Task: estimate the ML-r²SCAN+rVV10 result for Ag₂C₂Cl₃F₃O₆S₂ (P1̄).
Answer: hole effective mass 5 m₀

Q: What does ML-r²SCAN+rVV10 with HSE06 band edges give for Cmcm TiSi2(021) on Pm-3m LaAlO3(110) (remark: this method failed a lab check)?
A: The φBn is 0.7 eV.